Surrogate-model predictions for materials that may not exist (not simulated directly)

Q: What does ML-r2SCAN+U give for MnGaVO₄ (space group P4₁22, tetragonal) (T = 300 K)?
A: The isotopically pure lattice thermal conductivity is 14 W/(m K).

Q: What does ML-r2SCAN on a learned potential's paths give for oxygen vacancy diffusion in MgO (space group P6₃mc, hexagonal) (ion charge: -2, path: the easiest)?
A: The migration barrier is 1.7 eV.

Q: What does ML-r2SCAN meta-GGA give for Cr₃Be/amorphous SiO₂ (remark: a learned potential made the glass; this method failed a lab check)?
A: The effective work function is 4.0 eV.

Task: estimate the ML-r2SCAN meta-GGA result for Mg₃Mo/amorphous SiO₂ (remark: a learned potential made the glass; this method failed a lab check).
Answer: effective work function 3.4 eV

Q: What does ML-r2SCAN meta-GGA give for a RhPb₂ contact on 4H-SiC (0001)?
A: The interface energy is 1.2 J/m².

Task: estimate the ML-r2SCAN+rVV10 with HSE06 band edges result for a film of V (110) on CaO (110).
Answer: electron barrier 1.2 eV

Q: What does ML-RPBE give for the (111) surface plane of vasilite (Pd₁₆S₇)?
A: The adsorption energy of HCOO by RPBE is -0.6 eV.

Q: What does an ML model of a dielectric-dependent hybrid+SOC give for the LaSc₀.₂₅Al₀.₇₅O₃/PbTiO₃ interface on NdGaO₃(001) (remark: this method failed a lab check)?
A: The hole barrier from the first layer into the second is -1.3 eV.

Task: estimate the ML-r2SCAN with HSE06 band edges result for substitutional magnesium on the scandium site in Sc₂SeS₂ (space group Immm, orthorhombic) (remark: further charges may be stable).
Answer: transition level above valence band (0/-1) 0.1 eV

Task: estimate the ML-r2SCAN with HSE06 band edges result for substitutional tungsten on the tantalum site in YTaO₄ (space group P2/c, monoclinic) (growth conditions most conducive to defect formation) (remark: further charges may be stable).
Answer: formation energy with Fermi level in mid gap -0.4 eV

Task: estimate the ML-r2SCAN+rVV10 with HSE06 band edges result for interstitial aluminum in AlSb (remark: further charges may be stable).
Answer: transition level above valence band (+1/0) 1.7 eV

Task: estimate the ML-r2SCAN meta-GGA result for Ti₈C₃N (space group R3̄m, rhombohedral).
Answer: shear modulus 72 GPa

Q: What does ML-r2SCAN on a learned potential's paths give for Sc migration by the vacancy mechanism in Sc5Ga2C3 (space group R-3m) (path: the easiest)?
A: The migration barrier is 1.7 eV.

Q: What does ML-r2SCAN with HSE06 band edges give for a ZrCr₂ contact on BAs (001) (remark: this method failed a lab check)?
A: The electron barrier is 1.0 eV.

Q: What does ML-r2SCAN meta-GGA give for crystalline Ni₃Ti/amorphous ZrO₂ (remark: a learned potential made the glass)?
A: The unrelaxed work of separation is 3.5 J/m².

Q: What does ML-HSE06 hybrid DFT give for substitutional nitrogen on the selenium site in MgSe₂ (space group Pa3̄, cubic) (remark: further charges may be stable)?
A: The transition level above valence band (0/-1) is 0.5 eV.

Q: What does an ML model of a learned potential give for amorphous Al52La33Si8Ta7 oxide?
A: The density is 4.6 g/cm³.

Task: estimate the ML-r2SCAN with HSE06 band edges result for a HfN contact on 4H-SiC (0001̄) (remark: this method failed a lab check).
Answer: electron barrier 1.0 eV

Q: What does ML-RPBE give for the (100) ThRh₂ surface (space group Fd3̄m, cubic)?
A: The adsorption energy of C by RPBE is 2.1 eV.

Q: What does ML-r2SCAN+rVV10 with HSE06 band edges give for substitutional nickel on the manganese site in Mn₃AlAs₃ (space group P4₂/mnm, tetragonal) (remark: further charges may be stable)?
A: The transition level above valence band (0/-1) is 0.7 eV.

Task: estimate the ML-r2SCAN meta-GGA result for TaRh2 (space group R-3m).
Answer: formation energy -0.5 eV/atom

Q: What does ML-r2SCAN meta-GGA give for Zn₃Al/amorphous HfO₂ (remark: a learned potential made the glass; this method failed a lab check)?
A: The effective work function is 3.6 eV.

Task: estimate the ML-r2SCAN meta-GGA result for CuTl/amorphous Al₂O₃ (remark: a learned potential made the glass).
Answer: unrelaxed work of separation 0.3 J/m²

Task: estimate the ML-r2SCAN meta-GGA result for glassy S₅₉Se₂₇Ga₁₄ (remark: a learned potential made the glass).
Answer: static dielectric constant 8

Task: estimate the ML-r2SCAN meta-GGA result for a-Zn₆₃Cu₂₉Ni₈ (remark: a learned potential made the glass).
Answer: formation energy 0.0 eV/atom

Q: What does ML-HSE06 hybrid DFT give for BiCrO₃ (space group R3m, rhombohedral)?
A: The predicted band gap is 3.2 eV.

Task: estimate the ML-r2SCAN with HSE06's shift result for glassy SiO₂-GeO₂-P₂O₅ (molar ratio 62.9:24.7:12.4) (remark: a learned potential made the glass; this method failed a lab check).
Answer: predicted Tauc gap 5.9 eV

Q: What does ML-r2SCAN+rVV10 give for hexagonal Ti (0001) on top of hexagonal MoS₂ (0001) (remark: this method failed a lab check)?
A: The work of separation is 2.3 J/m².

Task: estimate the ML-r2SCAN meta-GGA result for Be₃In₂GeH₂S₉ (space group P2, monoclinic).
Answer: predicted band gap 2.3 eV

Task: estimate the ML-r2SCAN with HSE06 band edges result for ZrIr3 on ZnSe(001) (remark: this method failed a lab check).
Answer: electron barrier 1.1 eV

Q: What does ML-r2SCAN+rVV10 give for glassy Si₀.₅₆H₀.₄₄ (density 1.797 g/cm³) (remark: a learned potential made the glass)?
A: The formation energy is 0.2 eV/atom.

Task: estimate the ML model of the study of adsorption in HSE06 (starting from r2SCAN's structures) result for the (100) LaYN₂ surface (space group P4/mmm, tetragonal).
Answer: adsorption energy of H by HSE06 -0.5 eV